Calculated results with some random noise added

We ran approximate HSE06 on a defect pair of substitutional N on the O site and a F interstitial in m-HfO2 (remark: N_O–F_i(+4) can rearrange into a lower defect; the host may rearrange around N_O–F_i(+4); N_O–F_i(+3) can rearrange into a lower defect; the host may rearrange around N_O–F_i(+3); N_O–F_i can rearrange into a lower defect) and found that its transition level ε(+4/+3) measured from the VBM is 0.8 eV.
We ran approximate HSE06 on a defect pair of substitutional Hf on the Al site and substitutional Zn on the Al site in wurtzite AlN (P6_3mc) and found that its complex binding energy for (Hf_Al–Zn_Al)′ from Hf_Al× + Zn_Al′ (positive if bound) is 0.18 eV.
When Mo_i diffusion in α-quartz GeO2 (charge state +2, unpaired electrons: 2) is calculated with approximate HSE06, the barrier to migration in the [0 0 1] direction is 1.3 eV.
We ran approximate r²SCAN on Sn_i diffusion in bixbyite Y2O3 (charge state 0) (remark: The lowest form's or the saddle's largest moves, in the smaller cell and then in HSE06, add up to over 0.8 Å, so HSE06's value is less sure) and found that its E_mig for 3D diffusion is 1.49 eV.
We ran approximate HSE06 on a defect pair of substitutional C on the O site and substitutional Mg on the Zr site in monoclinic ZrO2 and found that its transition level ε(0/-2) measured from the VBM is 3.85 eV.
We ran approximate HSE06 on a defect pair of substitutional Ge on the Si site and an O self-interstitial in alpha-quartz SiO2 and found that its complex binding energy for (Ge_Si–O_i)× from Ge_Si× + O_i× (positive if bound) is -0.04 eV.